Rough figures, taken from calculations and perturbed at random.

This section concerns an In2Se3-tet/ZrNI heterobilayer, whose barrier height for electrons going from ZrNI to In₂Se₃-tet in approximate r²SCAN+rVV10 with HSE06 band edges is 0.6 eV.
In the approximate r²SCAN+rVV10 with HSE06 band edges description of a CdBr₂/Mo₀.₇₅W₀.₂₅Se₂ heterobilayer, the barrier height for electrons going from Mo₀.₇₅W₀.₂₅Se₂ to CdBr₂ is 0.6 eV.
If you need the barrier height for electrons going from BiITe to BiOCl for a BiOCl/BiITe heterobilayer, approximate r²SCAN+rVV10 with HSE06 band edges gives 0.09 eV.
In approximate r²SCAN+rVV10 with HSE06 band edges, the barrier height for electrons going from PtSe₂ to PtSeTe associated with a PtSeTe/PtSe₂ heterobilayer is about 0.12 eV.
Property: barrier height for electrons going from Mo₀.₇₅W₀.₂₅Te₂ to WSeTe; system: a WSeTe/Mo₀.₇₅W₀.₂₅Te₂ heterobilayer; approximate r²SCAN+rVV10 with HSE06 band edges value: about 0.41 eV.
Approximate r²SCAN+rVV10 with HSE06 band edges barrier height for electrons going from In₂Se₃-oct to PdSe₂ for a PdSe₂/In2Se3-oct heterobilayer: about 1.09 eV.
If approximate r²SCAN+rVV10 with HSE06 band edges is used for a SnSe₂/CdI₂ heterobilayer, the resulting barrier height for electrons going from CdI₂ to SnSe₂ is -1.0 eV.
For WS2 on ZnPS3, we find the approximate r²SCAN+rVV10 with HSE06 band edges barrier height for electrons going from ZnPS₃ to WS₂ to be -0.51 eV.
If approximate r²SCAN+rVV10 with HSE06 band edges is used for a Mo₀.₇₅W₀.₂₅Te₂/PtTe₂ heterobilayer, the resulting barrier height for electrons going from PtTe₂ to Mo₀.₇₅W₀.₂₅Te₂ is about 0.2 eV.
Approximate r²SCAN+rVV10 with HSE06 band edges barrier height for electrons going from PdSe₂ to WTeSe for WTeSe on PdSe2: about -0.14 eV.
